Machine-learning estimates, not calculations

[ML-estimated r2SCAN meta-GGA] α-quartz SiO₂ in P3₂21, Cᵢ migration, q = -2: migration barrier = 2.07 eV
[surrogate r2SCAN meta-GGA] rock-salt TaC in Fm3̄m, Re–vacancy pair moving on the Ta sublattice: migration barrier = 4.73 eV
[surrogate HSE06 hybrid DFT] ordered crystalline InGaZnO₄ in P2/m, Alᵢ migration, q = +1: migration barrier = 1.21 eV
[ML-predicted r2SCAN meta-GGA] Cu, N–vacancy pair moving on the Cu sublattice: migration barrier = 1.06 eV
[surrogate HSE06 hybrid DFT] HfZrO4 in Pc, Fe migration by the interstitial mechanism, ordered ferroelectric, charge +3: migration barrier = 2.43 eV
[ML-estimated r2SCAN meta-GGA] rhombohedral YOF in R3̄m, Bᵢ migration, q = +1: migration barrier = 0.99 eV
[ML-estimated r2SCAN meta-GGA] rutile GeO₂ in P4₂/mnm, Ga–vacancy pair moving on the Ge sublattice, q = -5: migration barrier = 2.53 eV
[ML-r2SCAN meta-GGA] anatase TiO₂ in I4₁/amd, Zn–vacancy pair moving on the Ti sublattice, q = -4: migration barrier = 2.28 eV